La$_{3}$Zn$_{2}$Sb$_{3}$O$_{14}$ (R-3m) was studied in ML-r2SCAN+U, where its density of states effective mass for electrons equals 0.36 mₑ.
CePu$_{2}$MgZn$_{2}$O$_{9}$ (C2) was studied in ML-r2SCAN, where its density of states effective mass for electrons equals 14.5 mₑ.
Within ML-r2SCAN, Na$_{2}$Cd$_{3}$P$_{2}$O$_{9}$ (Pnma) is found to have a density of states effective mass for electrons of 0.42 mₑ.
C14H16N2O8Ni (P-1) was studied in ML-r2SCAN+rVV10, where its density of states effective mass for electrons equals 5.8 mₑ.